A fitted model's guesses for possibly hypothetical materials (not simulated directly):

Task: estimate the ML model of a dielectric-dependent hybrid + SOC result for β-Al1.5In0.25Ga0.25O3/β-Al0.5In0.25Ga1.25O3 on β-Al0.75Ga1.25O3(001) (remark: this method failed a lab check).
Answer: electron barrier from the first layer into the second -0.70 eV

Q: What does ML-r2SCAN+rVV10 with HSE06 band edges give for SrZn₂As₂(10-11) contacted by NiSb(10-10) (remark: this method failed a lab check)?
A: The electron barrier is 1.04 eV.

Task: estimate the ML model of a learned potential result for amorphous Si41Mg32Ti27 oxide.
Answer: density 2.97 g/cm³

Q: What does ML-r²SCAN give for monoclinic Sn₃V₄BaO₁₂F₄ (P2₁/c)?
A: The formation energy is -2.58 eV/atom.

Q: What does ML-r²SCAN give for tetragonal Li₃SbO₄ (lithium orthoantimonate) (P4₁22)?
A: The hole mass is 5.9 m_e.

Task: estimate the ML-r2SCAN+rVV10 with HSE06 band edges result for a monoclinic Al₂O₃(100)/La₄Ti₃O₁₂(10-14) stack.
Answer: valence offset (film less substrate) -0.31 eV

Task: estimate the ML-HSE result for F incorporated on the O sublattice in trigonal ordered Ba₀.₅Ca₀.₅O (P3m1) (remark: further charges may be stable).
Answer: transition level above valence band (+1/0) 3.98 eV

Q: What does ML-r²SCAN give for orthorhombic In₃Ir₂ZrHf₂ (Amm2)?
A: The plasma frequency is 3.31 eV.

Q: What does ML-r²SCAN give for cubic V₃Sc (Pm-3m)?
A: The bulk modulus is 85 GPa.

Q: What does ML-r2SCAN with HSE06 band edges give for La/AlGaAs₂(110) (remark: this method failed a lab check)?
A: The electron barrier is 0.73 eV.

Q: What does ML-r2SCAN+rVV10 with HSE06 band edges give for the VN(100)–single-layer Sb₂Te₃ interface (remark: this method failed a lab check)?
A: The electron barrier is -0.31 eV.

Q: What does ML-r²SCAN give for a-HfSiO₄ covered by largely disordered CdPt (remark: a learned potential made the glass; this method failed a lab check)?
A: The effective work function is 4.67 eV.

Task: estimate the ML-r2SCAN+rVV10 result for Al₃Sc(111) in contact with InTaO₄(−111) (wolframite type) (remark: this method failed a lab check).
Answer: work of separation 1.68 J/m²

Task: estimate the ML model of the study of adsorption in HSE06 (starting from r2SCAN's structures) result for a (001)-oriented orthorhombic WLa₂N₃ surface (Immm).
Answer: adsorption energy of H by HSE06 -0.43 eV

Q: What does ML-r2SCAN+rVV10 with HSE06 band edges give for ZrSe₃(001) contacted by HoAs(100) (remark: this method failed a lab check; 4f levels left out)?
A: The electron barrier is 0.17 eV.

Q: What does ML-r²SCAN give for tetragonal AlZrRh₂ (I4/mmm)?
A: The plasma frequency is 4.75 eV.